an ML model of a learned potential gives glassy Ge58As42 (at.%) a volumetric mass density of 4.9 g/cm^3.
ML-r²SCAN predicts that Ta2V4C3As3 (C2/c) has a plasma frequency ωp of 2.8 eV.
ML-HSE06 + spin-orbit coupling gives In0.125Ga0.875Sb/In0.0625Ga0.9375Sb on AlSb(110) (remark: this method failed a lab check) a valence band lineup (In0.125Ga0.875Sb measured from In0.0625Ga0.9375Sb) of 0.0 eV.
ML-r²SCAN predicts that Ta5Pt14W3 (Pm-3m) has a ρ(300 K) of 58 μΩ·cm.